Within ML-r²SCAN+rVV10, the PdTe₂/SnS monolayer contact is found to have an energy per unit area to separate the interface into unrelaxed slabs of 0.39 J/m^2.
monolayer WSSe (Se side down) on Al(110) was studied in ML-r²SCAN+rVV10, where its energy per unit area to separate the interface into unrelaxed slabs equals 0.48 J/m^2.
the RuAl (110)/ZrS₂ monolayer contact was studied in ML-r²SCAN+rVV10, where its energy per unit area to separate the interface into unrelaxed slabs equals 1.99 J/m^2.
the CoSi₂ (110)/PtS₂ monolayer contact was studied in ML-r²SCAN+rVV10, where its energy per unit area to separate the interface into unrelaxed slabs equals 1.09 J/m^2.
Within ML-r²SCAN+rVV10, monolayer GeSe on Cu(110) is found to have an energy per unit area to separate the interface into unrelaxed slabs of 1.83 J/m^2.
the Ti (112̄0)/h-BN monolayer contact was studied in ML-r²SCAN+rVV10, where its energy per unit area to separate the interface into unrelaxed slabs equals 1.41 J/m^2.
Within ML-r²SCAN+rVV10, monolayer GaS on ZrSiSe is found to have an energy per unit area to separate the interface into unrelaxed slabs of 0.25 J/m^2.
Within ML-r²SCAN+rVV10, the ZrN (100)/phosphorene monolayer contact is found to have an energy per unit area to separate the interface into unrelaxed slabs of 1.40 J/m^2.
Within ML-r²SCAN+rVV10, the RhTe₂/PtTe₂ monolayer contact is found to have an energy per unit area to separate the interface into unrelaxed slabs of 0.53 J/m^2.
Within ML-r²SCAN+rVV10, the Os (0001)/WS₂ monolayer contact is found to have an energy per unit area to separate the interface into unrelaxed slabs of 1.35 J/m^2.
the Ag (110)/PtSe₂ monolayer contact was studied in ML-r²SCAN+rVV10, where its energy per unit area to separate the interface into unrelaxed slabs equals 0.93 J/m^2.
the TiTe₂/PtSe₂ monolayer contact was studied in ML-r²SCAN+rVV10, where its energy per unit area to separate the interface into unrelaxed slabs equals 0.28 J/m^2.
monolayer PtTe2 on Ru(11-20) was studied in ML-r²SCAN+rVV10, where its energy per unit area to separate the interface into unrelaxed slabs equals 3.17 J/m^2.
Within ML-r²SCAN+rVV10, monolayer WSSe (S side down) on Ru(11-20) is found to have an energy per unit area to separate the interface into unrelaxed slabs of 1.80 J/m^2.
Within ML-r²SCAN+rVV10, monolayer GeS on As(01-12) is found to have an energy per unit area to separate the interface into unrelaxed slabs of 0.40 J/m^2.
the Nb₂CS₂/ZrSe₃ monolayer contact was studied in ML-r²SCAN+rVV10, where its energy per unit area to separate the interface into unrelaxed slabs equals 0.33 J/m^2.